A fitted model's guesses for materials that may not exist:

When Rb3NiO3 (space group C2/m) is calculated with ML-r2SCAN+U, the mean electron effective mass is 25.7 electron masses. We ran ML-DFT-r2SCAN on C6H8N2O6 (space group C2/c, No. 15) and found that its mean electron effective mass is 5.1 electron masses. When Cu12GeV4Te16 (space group I-43m, No. 217) is calculated with ML-DFT-r2SCAN, the mean electron effective mass is 2.32 electron masses. We ran ML-r2SCAN+U on Cu3Rb2O4 (space group C2/m, No. 12) and found that its mean electron effective mass is 4.0 electron masses.